A fitted model's guesses for materials that may not exist

We ran ML-HSE06 on Ge–Si–S glass (34 at.% Ge, 5 at.% Si and 61 at.% S) (remark: a learned potential made the glass) and found that its predicted band gap excluding tail states is 2.78 eV.
We ran ML-HSE06 on Ga–Sb–Se glass (6 at.% Ga, 17 at.% Sb and 77 at.% Se) (remark: a learned potential made the glass) and found that its predicted band gap excluding tail states is 1.54 eV.
We ran ML-r2SCAN on amorphous Al50Ta27Y23 oxynitride with 18% N (remark: a learned potential made the glass) and found that its predicted E_gap (incl. tail states) is 3.23 eV.
When Si-La-Sr-O-N glass (cation ratio Si:La:Sr = 48:27:25, N/(N+O) = 0.08) is calculated with ML-HSE06 (remark: a learned potential made the glass), the predicted E_gap (incl. tail states) is 4.79 eV.
We ran ML-HSE06 on amorphous As31Ge29Te31S9 (remark: a learned potential made the glass) and found that its predicted band gap excluding tail states is 1.45 eV.
We ran ML-HSE06 on Ga–Ge–Se glass (16 at.% Ga, 29 at.% Ge and 55 at.% Se) (remark: a learned potential made the glass) and found that its predicted band gap excluding tail states is 2.13 eV.
We ran ML-r2SCAN on amorphous Si56Al44 oxynitride with 27% N (remark: a learned potential made the glass) and found that its predicted E_gap (incl. tail states) is 3.65 eV.
We ran ML-r2SCAN+D3 on Ge–Si–As–Se glass (19 at.% Ge, 12 at.% Si, 3 at.% As and 66 at.% Se) (remark: a learned potential made the glass) and found that its predicted band gap excluding tail states is 1.83 eV.
When SbSe glass (atomic ratio Sb:Se = 50:50) is calculated with ML-HSE06 (remark: a learned potential made the glass), the predicted band gap excluding tail states is 1.58 eV.
When Si–As–Se–S glass (8 at.% Si, 50 at.% As, 27 at.% Se and 15 at.% S) is calculated with ML-r2SCAN+D3 (remark: a learned potential made the glass), the predicted band gap excluding tail states is 1.70 eV.
When AlMgLaSiOx glass (Al:Mg:La:Si = 55:31:10:4) is calculated with ML-r2SCAN (remark: a learned potential made the glass), the predicted E_gap (incl. tail states) is 3.94 eV.
We ran ML-r2SCAN on silicon tantalum oxide glass (Ta/(Si+Ta) = 0.04) (remark: a learned potential made the glass) and found that its predicted E_gap (incl. tail states) is 4.99 eV.
We ran ML-r2SCAN on amorphous Al74Sb26 oxide (remark: a learned potential made the glass) and found that its predicted E_gap (incl. tail states) is 3.25 eV.
When Si-Y-O-N glass (cation ratio Si:Y = 70:30, N/(N+O) = 0.29) is calculated with ML-r2SCAN (remark: a learned potential made the glass), the predicted E_gap (incl. tail states) is 3.67 eV.
When Ga–Ge–Te–S glass (56 at.% Ga, 13 at.% Ge, 12 at.% Te and 19 at.% S) is calculated with ML-r2SCAN+D3 (remark: a learned potential made the glass), the predicted band gap excluding tail states is 1.55 eV.
When TaAlLaOx glass (Ta:Al:La = 48:28:24) is calculated with ML-HSE06 (remark: a learned potential made the glass), the predicted E_gap (incl. tail states) is 5.06 eV.
When Al-Ta-O-N glass (cation ratio Al:Ta = 69:31, N/(N+O) = 0.23) is calculated with ML-HSE06 (remark: a learned potential made the glass), the predicted E_gap (incl. tail states) is 3.84 eV.
When amorphous Al50Te50 oxynitride with 21% N is calculated with ML-HSE06 (remark: a learned potential made the glass), the predicted E_gap (incl. tail states) is 3.11 eV.
When amorphous Y54Si40Ti6 oxynitride with 28% N is calculated with ML-HSE06 (remark: a learned potential made the glass), the predicted E_gap (incl. tail states) is 3.81 eV.
When Ga–Ge–S glass (16 at.% Ga, 7 at.% Ge and 77 at.% S) is calculated with ML-HSE06 (remark: a learned potential made the glass), the predicted band gap excluding tail states is 2.48 eV.
We ran ML-HSE06 on Ge–Si–Sb–Te–S glass (23 at.% Ge, 7 at.% Si, 20 at.% Sb, 25 at.% Te and 25 at.% S) (remark: a learned potential made the glass) and found that its predicted band gap excluding tail states is 1.61 eV.
We ran ML-r2SCAN on TiAlSiOx glass (Ti:Al:Si = 50:30:20) (remark: a learned potential made the glass) and found that its predicted E_gap (incl. tail states) is 2.95 eV.
We ran ML-r2SCAN on Si-Al-O-N glass (cation ratio Si:Al = 79:21, N/(N+O) = 0.22) (remark: a learned potential made the glass) and found that its predicted E_gap (incl. tail states) is 4.00 eV.
When TaYSiTiOx glass (Ta:Y:Si:Ti = 52:26:14:8) is calculated with ML-r2SCAN (remark: a learned potential made the glass), the predicted E_gap (incl. tail states) is 3.58 eV.
When Ga–As–S glass (19 at.% Ga, 15 at.% As and 66 at.% S) is calculated with ML-r2SCAN+D3 (remark: a learned potential made the glass), the predicted band gap excluding tail states is 1.83 eV.
When Ge–Te glass (42 at.% Ge and 58 at.% Te) is calculated with ML-r2SCAN+D3 (remark: a learned potential made the glass), the predicted band gap excluding tail states is 0.91 eV.
We ran ML-HSE06 on amorphous Si74Rh18Ta8 oxynitride with 35% N (remark: a learned potential made the glass) and found that its predicted E_gap (incl. tail states) is 3.28 eV.
When amorphous As49Ge12Si10S24Se5 is calculated with ML-HSE06 (remark: a learned potential made the glass), the predicted band gap excluding tail states is 1.98 eV.
When SiAlSrLaOx glass (Si:Al:Sr:La = 72:15:11:2) is calculated with ML-HSE06 (remark: a learned potential made the glass), the predicted E_gap (incl. tail states) is 5.67 eV.
We ran ML-r2SCAN on Si-La-O-N glass (cation ratio Si:La = 81:19, N/(N+O) = 0.23) (remark: a learned potential made the glass) and found that its predicted E_gap (incl. tail states) is 3.49 eV.
We ran ML-r2SCAN on amorphous Si51Ti30Y19 oxide (remark: a learned potential made the glass) and found that its predicted E_gap (incl. tail states) is 3.30 eV.
We ran ML-r2SCAN+D3 on Ge–As–Se–S glass (13 at.% Ge, 17 at.% As, 37 at.% Se and 33 at.% S) (remark: a learned potential made the glass) and found that its predicted band gap excluding tail states is 2.02 eV.